Learned estimates of DFT results for materials that may not exist (not simulated directly).

Cs3KMn4O16 (Amm2) by ML-r²SCAN+U+rVV10 shifted to the HSE06 gap => refractive index in the long-wavelength limit 1.9
C4H8ClCuOSc (P21/c, #14) by ML-r²SCAN+rVV10 shifted to the HSE06 gap => refractive index in the long-wavelength limit 1.8
Cu2HgF6 (Pnnm, #58) by ML-r²SCAN shifted to the HSE06 gap => refractive index in the long-wavelength limit 1.6
beta-hafnium chloronitride by ML-r²SCAN shifted to the HSE06 gap+SOC => refractive index in the long-wavelength limit 2.2
Cs2Sc(CO3)(PO4) (P21/m) by ML-r²SCAN shifted to the HSE06 gap => refractive index in the long-wavelength limit 1.6
C3H7N3O4S (P21/c) by ML-r²SCAN+rVV10 shifted to the HSE06 gap => refractive index in the long-wavelength limit 1.6
Al2SiO5 (P-1) by ML-r²SCAN shifted to the HSE06 gap => refractive index in the long-wavelength limit 1.7
PdPtWO6 (P42nm) by ML-r²SCAN+U shifted to the HSE06 gap => refractive index in the long-wavelength limit 3.0